Estimated by a model fitted to DFT

tetragonal CaZnF4 (112)/rhombohedral Bi2GeTe4 (0001) was studied in ML-r2SCAN+rVV10, where its interfacial work of separation equals 0.26 J/m2.